These calculated values have been blurred a little, so none is exact.

Entry for the oxygen-oxygen pair ($\mathrm{O_{N}}$–$\mathrm{O_{N}}$) in wurtzite GaN (P6$_{3}$mc): approximate r2SCAN (0/2+) charge transition level above the VBM = 2.31 eV.
Note on Mo$_{0.25}$W$_{0.75}$Se$_{2}$/ZrS$_{2}$ bilayer (remark: this method failed a lab check: barrier for holes): VBO (bottom layer − the top layer) with approximate r²SCAN+rVV10 with HSE06 band edges is about -1.50 eV.
At the approximate r²SCAN+rVV10 with HSE06 band edges level, the CBO (top layer − the bottom layer) for Mo$_{0.25}$W$_{0.75}$Se$_{2}$/PtSTe bilayer is about 0.42 eV.
Using approximate r2SCAN, we find that the (0/+) charge transition level above the VBM for Si on Hf's site next to Si on Hf's site in monoclinic HfO2 (P21/c) is 0.78 eV.
For reference, the approximate HSE06 highest saddle-point energy for solute jumps for O migration by the vacancy mechanism in BN (F-43m, zinc-blende, on N's site, paired with a vacancy of N, charge +2) (remark: The guest and the vacancy have formal charges of one sign, so they may repel, and be kept together only by the definition) is 5.22 eV.
[approximate r2SCAN] The 3D migration barrier for silver hopping between interstitial positions in diamond-cubic Si (1+ charge state) is 0.42 eV.
For the indium-indium pair ($\mathrm{In_{Zn}}$–$\mathrm{In_{Zn}}$) in wurtzite ZnO (P6$_{3}$mc), the relative energy of the most stable configuration found at 4.56 Å separation (q = +2, closest pair set to zero) at the approximate r2SCAN level of theory is -0.3 eV.
Going by approximate r2SCAN, the 3D migration barrier for Nb migration by the vacancy mechanism in TiN (Fm-3m, rock-salt, on Ti's site, paired with a vacancy of Ti) should be 4.51 eV.
The entry for Zr$_{5}$Si$_{3}$ on a GaSb (110) substrate (remark: this method failed a lab check: a barrier's change between two contacts on one III–V crystal; this method failed a lab check: a barrier's change between two nitrides or other such compounds on Si or Ge) records the approximate r²SCAN with HSE06 band edges φ$_{Bn}$ as about 0.2 eV.
For nickel hopping between interstitial positions in zircon-type HfSiO$_{4}$ (neutral charge state), we find the approximate r2SCAN upper bound on the 3D migration barrier to be 2.06 eV.
This section concerns a sulfur divacancy ($\mathrm{V_{S}}$–$\mathrm{V_{S}}$) in tungstenite (WS$_{2}$) (P6$_{3}$/mmc) (remark: v_S–v_S(-2) has its parts in two layers), whose (2-/-) charge transition level below the CBM in approximate HSE06 is 0.5 eV.
Note on Mg in Ta at 850 K: strongest segregation energy with approximate r2SCAN is -0.75 eV.
The approximate HSE06 number for the (-/0) charge transition level above the VBM of the vacancy-lithium pair ($\mathrm{V_{Be}}$–$\mathrm{Li_{Be}}$) in wurtzite BeO (P6$_{3}$mc) (remark: Li_Be–v_Be can rearrange into a lower defect) is 1.72 eV.
For the binding energy E$_{b}$ (energy cost of separating the pair) for neutral defects for the carbon-sulfur pair ($\mathrm{C_{i}}$–$\mathrm{S_{C}}$) in 4H-SiC (remark: S_C–C_i(0) has rearranged away from the named sites), the approximate HSE06 value is 2.47 eV.
